formula  method  remark  predicted Tauc gap [eV]
72SiO2-28ZrO2 glass (mol%)  ML-r²SCAN with HSE06's shift  a learned potential made the glass; this method failed a lab check  5.91
amorphous Fe40Zr34Si16Ti10 oxide  ML-r²SCAN with HSE06's shift  a learned potential made the glass; this method failed a lab check  4.27
48.1La2O3-45.9HfO2-5.9SiO2 glass (mol%)  ML-r²SCAN with HSE06's shift  a learned potential made the glass; this method failed a lab check  5.30
60Al2O3-22.4SrO-17.6HfO2 glass (mol%)  ML-r²SCAN with HSE06's shift  a learned potential made the glass; this method failed a lab check  5.77
amorphous Hf60Sr40 oxide  ML-r²SCAN with HSE06's shift  a learned potential made the glass; this method failed a lab check  5.44
amorphous Si43Ta21Li21Al15 oxide  ML-r²SCAN with HSE06's shift  a learned potential made the glass; this method failed a lab check  5.29
55SnO2-29SiO2-16GeO2 glass (mol%)  ML-r²SCAN with HSE06's shift  a learned potential made the glass; this method failed a lab check  3.14
33.3Y2O3-40ZrO2-26.7BaO glass (mol%)  ML-r²SCAN with HSE06's shift  a learned potential made the glass; this method failed a lab check  5.18
30.7B2O3-52.3SiO2-17HfO2 glass (mol%)  ML-r²SCAN with HSE06's shift  a learned potential made the glass; this method failed a lab check  6.65
41.1ZnO-28.1WO3-22.7TiO2-8.1In2O3 glass (mol%)  ML-r²SCAN with HSE06's shift  a learned potential made the glass; this method failed a lab check  3.98
In6Te94 glass  ML-r²SCAN with HSE06's shift  a learned potential made the glass; this method failed a lab check  0.51
Ge37Si36Se27 glass  ML-r²SCAN with HSE06's shift  a learned potential made the glass; this method failed a lab check  0.94
amorphous C52Si22Al18Ti8 oxide  ML-r²SCAN with HSE06's shift  a learned potential made the glass; this method failed a lab check  4.56
Hf0.71Mg0.29O0.837N0.582 glass  ML-r²SCAN with HSE06's shift  a learned potential made the glass; this method failed a lab check  3.52
41.8P2O5-58.2SiO2 glass (mol%)  ML-r²SCAN with HSE06's shift  a learned potential made the glass; this method failed a lab check  7.57
35.1Al2O3-43.2HfO2-21.6GeO2 glass (mol%)  ML-r²SCAN with HSE06's shift  a learned potential made the glass; this method failed a lab check  5.44